Au2TlW2 (#65) | ML-r²SCAN | modulus of elasticity in shear 32.9 GPa
O3Tm2 (#167) | ML-r²SCAN | low-frequency dielectric constant 14.1
amorphous Zn65Zr31P4 oxide | ML-r²SCAN with HSE06's shift (remark: a learned potential made the glass; this method failed a lab check) | estimated optical band gap (Tauc) 3.92 eV
N5TaY2Zn2(001) surface (#11), from the bulk band edges | ML-r²SCAN | E_vac − E_VBM 4.54 eV
a-Hf0.58La0.42O1.415N0.25 | ML-r²SCAN (remark: a learned potential made the glass) | ε(0) 23.0
PbClF (Cmcm) | ML-HSE06 | estimated band-gap energy 4.55 eV
a-(La2O3)0.471(BaO)0.529 | ML-r²SCAN+rVV10 (remark: a learned potential made the glass) | modulus of elasticity 54 GPa
Br4H18N2O14Pt (#12) | ML-r²SCAN+rVV10 | electron effective mass m* 4.8 m_0
Al3AsKNa2P3 (#44) | ML-r²SCAN+rVV10 | estimated band-gap energy 1.64 eV
Ba3I2Se4 (#15), at a temperature of 300 K | ML-r²SCAN+rVV10 | κ_lat without phonon-isotope scattering 0.69 W m-1 K-1
AgCoGa8Ir (#44) | ML-r²SCAN | ΔEf -0.16 eV atom⁻¹
Ga8HfNb (#225) | ML-r²SCAN | ΔEf -0.21 eV atom⁻¹
amorphous Al54Zn46 oxide | ML-r²SCAN (remark: a learned potential made the glass) | ε(0) 9.9
RhPd3In3Mn (P4/nmm), (112) surface | ML-r²SCAN | γ_surf 1.12 J/m^2
CaY4Si3O13 (P63) | ML-HSE06 | estimated band-gap energy 6.52 eV
BiCdCl6In (#163) | ML-r²SCAN+rVV10 | estimated band-gap energy 2.76 eV
ML PdS2 contacted by WSi2 (110) | ML-r²SCAN+rVV10 with HSE06 band edges (remark: this method failed a lab check) | Schottky barrier to the conduction band 0.72 eV
LaOF (001) covered by CsS (011) | ML-r²SCAN+rVV10 with HSE06 band edges | ΔEv (CsS relative to LaOF) 2.20 eV
Ge2Ir2Yb (#187) | ML-r²SCAN | plasma frequency 3.35 eV
Be3Hg8Mg21S8Se24 (#160) | ML-r²SCAN+rVV10 | electron effective mass m* 0.219 m_0
CsK7Mg4Se8 (#2) | ML-r²SCAN+rVV10 | κL (avg., isotopically pure, 300 K, r2SCAN-BTE) 0.54 W m-1 K-1
Al2Nb3Ti3 (#47) | ML-r²SCAN | modulus of elasticity in shear 55 GPa
FeNi/SiGe (001) | ML-r²SCAN with HSE06 band edges (remark: this method failed a lab check) | Schottky barrier to the conduction band 0.68 eV
Cu2S2SiTe2Zn (#5), neutral S vacancy, at the S-rich extreme | ML-r²SCAN | energy of formation 2.84 eV
a-(Al2O3)0.351(HfO2)0.338(SiO2)0.311 | ML-r²SCAN with HSE06's shift (remark: a learned potential made the glass; this method failed a lab check) | estimated optical band gap (Tauc) 6.03 eV
Co (0001)/Ti5Si3 (10−10) | ML-r²SCAN+rVV10 (remark: this method failed a lab check) | interface separation energy 4.23 J/m^2
BC6F5Li3Rb(100) surface (#4), from the bulk band edges | ML-r²SCAN+rVV10 | E_vac − E_VBM 3.90 eV
CaSc2GaZrN5 (P3m1) | ML-r²SCAN | modulus of elasticity in shear 121 GPa
Ga24MnNb4Ru5 (#186) | ML-HSE06 | estimated band-gap energy 0.00 eV
Sr(111) on K-ended KMgF3(001) (cubic perovskite structure) | ML-r²SCAN+rVV10 (remark: this method failed a lab check) | interface separation energy 0.27 J/m^2
amorphous In76Ag17Zr7 oxide | ML-r²SCAN+rVV10 (remark: a learned potential made the glass) | modulus of elasticity 99 GPa
Na4Np3PuS8 (#166) | ML-r²SCAN+rVV10 | κL (avg., isotopically pure, 300 K, r2SCAN-BTE) 3.19 W m-1 K-1